- a-Ge₀.₂₉Si₀.₂₅As₀.₁₁Te₀.₃₅: ML-r2SCAN+D3 (remark: a learned potential made the glass) E_form 0.07 eV atom⁻¹
- a-Ge₀.₂₄Si₀.₀₉Sb₀.₀₉Se₀.₅₈: ML-r2SCAN+D3 (remark: a learned potential made the glass) E_form -0.22 eV atom⁻¹
- a-Ge₀.₁₅Sb₀.₂₂Se₀.₅S₀.₁₃: ML-r2SCAN+D3 (remark: a learned potential made the glass) E_form -0.20 eV atom⁻¹
- a-Sr₀.₅₈Al₀.₃₄Ti₀.₀₈O₁.₂₅: ML-DFT (r2SCAN) (remark: a learned potential made the glass) E_form -3.14 eV atom⁻¹
- a-Si₀.₃₈La₀.₂₉Mg₀.₁₉Ta₀.₁₄O₁.₇₃₅: ML-DFT (r2SCAN) (remark: a learned potential made the glass) E_form -3.20 eV atom⁻¹
- a-As₀.₃₆Te₀.₅₂Se₀.₁₂: ML-r2SCAN+D3 (remark: a learned potential made the glass) E_form 0.10 eV atom⁻¹
- a-Ga₀.₀₉Ge₀.₁₄As₀.₂₁Se₀.₀₉S₀.₄₇: ML-r2SCAN+D3 (remark: a learned potential made the glass) E_form -0.25 eV atom⁻¹
- a-Si₀.₄₈Al₀.₄₅Y₀.₀₇O₁.₇₄: ML-DFT (r2SCAN) (remark: a learned potential made the glass) E_form -3.06 eV atom⁻¹
- amorphous Si45Ta29Al19Ti7 oxide: ML-DFT (r2SCAN) (remark: a learned potential made the glass) E_form -2.96 eV atom⁻¹
- a-Ge₀.₁₁Sb₀.₄₂Te₀.₄₇: ML-r2SCAN+D3 (remark: a learned potential made the glass) E_form 0.03 eV atom⁻¹
- a-LaSiOxNy (La:Si = 51:49, O:N = 71:29): ML-DFT (r2SCAN) (remark: a learned potential made the glass) E_form -2.79 eV atom⁻¹
- amorphous Mg69Sc31 oxynitride with 38% N: ML-DFT (r2SCAN) (remark: a learned potential made the glass) E_form -2.16 eV atom⁻¹
- a-Si₀.₄₃S₀.₅₇: ML-r2SCAN+D3 (remark: a learned potential made the glass) E_form -0.49 eV atom⁻¹
- a-Si₀.₇₁Sc₀.₁₄Ti₀.₁₂Y₀.₀₃O₁.₉₁₅: ML-DFT (r2SCAN) (remark: a learned potential made the glass) E_form -3.05 eV atom⁻¹
- amorphous S56Sr44 oxynitride with 17% N: ML-DFT (r2SCAN) (remark: a learned potential made the glass) E_form -2.37 eV atom⁻¹
- amorphous Ge33As15Te40Si12: ML-r2SCAN+D3 (remark: a learned potential made the glass) E_form 0.06 eV atom⁻¹
- amorphous La72Al15Si13 oxide: ML-DFT (r2SCAN) (remark: a learned potential made the glass) E_form -3.47 eV atom⁻¹
- amorphous Ge42Sb7Se13Te38: ML-r2SCAN+D3 (remark: a learned potential made the glass) E_form 0.02 eV atom⁻¹
- a-Ge₀.₃₅As₀.₁₆Te₀.₄₉: ML-r2SCAN+D3 (remark: a learned potential made the glass) E_form 0.07 eV atom⁻¹
- a-La₀.₆₁Ta₀.₂₆Ga₀.₁₃O₁.₇₆: ML-DFT (r2SCAN) (remark: a learned potential made the glass) E_form -3.28 eV atom⁻¹
- amorphous Al37Sc31As24Mg8 oxynitride with 13% N: ML-DFT (r2SCAN) (remark: a learned potential made the glass) E_form -2.76 eV atom⁻¹
- amorphous Si42Y43Sr15 oxynitride with 28% N: ML-DFT (r2SCAN) (remark: a learned potential made the glass) E_form -2.83 eV atom⁻¹
- a-SiYTiOxNy (Si:Y:Ti = 48:34:18, O:N = 77:23): ML-DFT (r2SCAN) (remark: a learned potential made the glass) E_form -2.80 eV atom⁻¹
- a-Ge₀.₀₈Si₀.₁₁Te₀.₈₁: ML-r2SCAN+D3 (remark: a learned potential made the glass) E_form 0.07 eV atom⁻¹